Output of a DFT surrogate for possibly hypothetical materials (not simulated directly).

ML-r2SCAN+rVV10 predicts that the trigonal ordered ZnTe₀.₅Se₀.₅(0001) surface (P3m1) has an ionization potential of 5.50 eV.